Rough figures, taken from calculations and perturbed at random

Within approximate r2SCAN meta-GGA, In-vacancy-assisted migration of In-site Mg in indium phosphide [F-43m, cubic] (zinc-blende, charge state -4) (remark: The guest and the vacancy have formal charges of one sign, so they may repel, and be kept together only by the definition; In r2SCAN a form with the empty site further from the guest, or the host further rearranged, lies up to 0.2 eV below the lowest compact form) is found to have a migration barrier (in all three dimensions) of 1.58 eV.
Diffusion of interstitial Sb in aluminum arsenide [F-43m, cubic] (zinc-blende, charge state +1) was studied in approximate HSE06 hybrid DFT, where its migration barrier (in all three dimensions) equals 1.31 eV.
In migration by the vacancy mechanism in YOF [R-3m] (rhombohedral, on Y's site, paired with a vacancy of Y, charge -3) was studied in approximate HSE06 hybrid DFT, where its migration barrier (within the (0 0 1) plane) equals 2.89 eV.
Within approximate HSE06 hybrid DFT, C migration by the vacancy mechanism in LiTaO3 [R3c] (rhombohedral, on O's site, paired with a vacancy of O, charge 0) (remark: The lowest form's or the saddle's largest moves, in the smaller cell and then in HSE06, add up to over 0.8 Å, so HSE06's value is less sure) is found to have a migration barrier (within the (0 0 1) plane) of 2.21 eV.
Diffusion of interstitial Ta in germania [P3121, trigonal] (α-quartz, charge state +2, unpaired electrons: 1) was studied in approximate r2SCAN meta-GGA (remark: In r2SCAN a form with the displaced host atom further from the guest, or the host further rearranged, lies up to 0.3 eV below the lowest compact form), where its migration barrier (along [0 0 1]) equals 0.37 eV.
Ta migration by the interstitial mechanism in ZrO2 [P21/c] (monoclinic, charge +2, unpaired electrons: 1) was studied in approximate HSE06 hybrid DFT, where its migration barrier (along [1 0 1]) equals 2.93 eV.
Within approximate HSE06 hybrid DFT, Si-vacancy-assisted migration of Si-site Bi in silicon [Fd-3m, cubic] (diamond-cubic, charge state +1) (remark: r2SCAN's barrier changed by -0.30 eV from the smaller supercell to the larger, so it may not be converged in the cell's size; In r2SCAN, at the lowest form, the triplet lies only +0.11 eV from the closed shell before it relaxes, and it has a path only in the smaller cell) is found to have a migration barrier (in all three dimensions) of 2.11 eV.
O-vacancy-assisted migration of O-site N in silica [P3221, trigonal] (α-quartz, charge state +1) was studied in approximate HSE06 hybrid DFT (remark: r2SCAN's barrier changed by -0.33 eV from the smaller supercell to the larger, so it may not be converged in the cell's size; In r2SCAN a form with the empty site further from the guest, or the host further rearranged, lies up to 1.1 eV below the lowest compact form; The r2SCAN search in 72 sites also met a path whose top is at only about 3.4 eV), where its migration barrier (in all three dimensions) equals 4.37 eV.
Ga migration by the interstitial mechanism in MoS2 [P63/mmc] (bulk 2H, charge +1) was studied in approximate HSE06 hybrid DFT (remark: r2SCAN's barrier changed by -0.12 eV from the smaller supercell to the larger, so it may not be converged in the cell's size), where its migration barrier (within the (0 0 1) plane) equals 1.44 eV.
Ta-vacancy-assisted migration of Ta-site vanadium in tantalum [Im-3m, cubic] (bcc) was studied in approximate r2SCAN meta-GGA, where its migration barrier (in all three dimensions) equals 0.99 eV.
Within approximate HSE06 hybrid DFT, diffusion of interstitial H in zinc sulphide [F-43m, cubic] (zinc-blende, charge state -1) is found to have a migration barrier (in all three dimensions) of 0.77 eV.
Diffusion of interstitial Mg in gallium antimonide [F-43m, cubic] (zinc-blende, charge state +2) was studied in approximate HSE06 hybrid DFT, where its migration barrier (in all three dimensions) equals 1.03 eV.
Hf-vacancy-assisted migration of Hf-site Y in hafnia [P21/c, monoclinic] (monoclinic, charge state -5) was studied in approximate HSE06 hybrid DFT (remark: The guest and the vacancy have formal charges of one sign, so they may repel, and be kept together only by the definition), where its migration barrier (along [0 0 1]) equals 2.56 eV.
Diffusion of interstitial B in indium(III) oxide [Ia-3, cubic] (bixbyite, charge state +3) was studied in approximate HSE06 hybrid DFT, where its migration barrier (in all three dimensions) equals 1.49 eV.
O-vacancy-assisted migration of O-site C in lanthana [P-3m1, trigonal] (hexagonal, charge state 0) was studied in approximate r2SCAN meta-GGA, where its migration barrier (within the (0 0 1) plane) equals 1.5 eV.
Within approximate HSE06 hybrid DFT, Sb migration by the interstitial mechanism in WS2 [P63/mmc] (bulk 2H, charge 0, unpaired electrons: 1) (remark: r2SCAN's barrier changed by -0.34 eV from the smaller supercell to the larger, so it may not be converged in the cell's size) is found to have a migration barrier (within the (0 0 1) plane) of 0.5 eV.
O-vacancy-assisted migration of O-site C in zirconium silicate [I41/amd, tetragonal] (zircon-type, charge state -2) was studied in approximate HSE06 hybrid DFT, where its migration barrier (in all three dimensions) equals 3.97 eV.
Diffusion of interstitial As in ordered Hf0.5Zr0.5O2 [Pc, monoclinic] (ordered ferroelectric, charge state +5) was studied in approximate HSE06 hybrid DFT, where its migration barrier (along [1 0 0]) equals 3.13 eV.
Ta-vacancy-assisted migration of Ta-site W in tantalum carbide [Fm-3m, cubic] (rock-salt) was studied in approximate r2SCAN meta-GGA, where its migration barrier (in all three dimensions) equals 4.01 eV.
Diffusion of interstitial Cr in boron nitride [F-43m, cubic] (zinc-blende, charge state 0) was studied in approximate r2SCAN meta-GGA (remark: At the highest saddle the closed shell isn't the lowest electronic state), where its migration barrier (in all three dimensions) equals 4.82 eV.
Within approximate r2SCAN meta-GGA, diffusion of interstitial Ge in gallium nitride [P63mc, hexagonal] (wurtzite, charge state +2) is found to have a migration barrier (within the (0 0 1) plane) of 0.76 eV.
Diffusion of interstitial Pd in aluminum nitride [P63mc, hexagonal] (wurtzite, charge state 0) was studied in approximate r2SCAN meta-GGA, where its migration barrier (within the (0 0 1) plane) equals 0.95 eV.
Diffusion of interstitial F in boron arsenide [F-43m, cubic] (zinc-blende, charge state -1) was studied in approximate r2SCAN meta-GGA, where its migration barrier (in all three dimensions) equals 0.46 eV.
Diffusion of interstitial Sb in yttria [Ia-3, cubic] (bixbyite, charge state -1) was studied in approximate r2SCAN meta-GGA, where its migration barrier (in all three dimensions) equals 1.3 eV.
Diffusion of interstitial As in silicon carbide [P63mc, hexagonal] (4H, charge state +1, unpaired electrons: 2) was studied in approximate HSE06 hybrid DFT (remark: If the spin changes on the way, to 0 unpaired electrons, the barrier in HSE06 could be as low as 3.06 eV), where its migration barrier (within the (0 0 1) plane) equals 2.72 eV.
Within approximate r2SCAN meta-GGA, diffusion of interstitial Sb in gallium phosphide [F-43m, cubic] (zinc-blende, charge state -1) is found to have a migration barrier (in all three dimensions) of 2.08 eV.
Within approximate r2SCAN meta-GGA, diffusion of interstitial Si in titanium dioxide [P42/mnm, tetragonal] (rutile, charge state +4) is found to have a migration barrier (along [0 0 1]) of 0.18 eV.
Ge migration by the vacancy mechanism in GaAs [F-43m] (zinc-blende, on Ga's site, paired with a vacancy of Ga, charge -2) was studied in approximate r2SCAN meta-GGA, where its migration barrier (in all three dimensions) equals 2.09 eV.
Diffusion of interstitial vanadium in scandia [Ia-3, cubic] (bixbyite, charge state +2, unpaired electrons: 3) was studied in approximate r2SCAN meta-GGA, where its migration barrier (in all three dimensions) equals 2.3 eV.
Within approximate HSE06 hybrid DFT, Be-vacancy-assisted migration of Be-site Ga in beryllium oxide [P63mc, hexagonal] (wurtzite, charge state -1) is found to have a migration barrier (within the (0 0 1) plane) of 2.14 eV.
Within approximate r2SCAN meta-GGA, diffusion of interstitial Ag in yttrium fluoride [Pnma, orthorhombic] (orthorhombic, charge state +1) is found to have a migration barrier (along [0 1 0]) of 0.55 eV.
Diffusion of interstitial Fe in carbon [Fd-3m, cubic] (diamond-cubic, charge state +1, unpaired electrons: 1) was studied in approximate r2SCAN meta-GGA, where its migration barrier (in all three dimensions) equals 1.56 eV.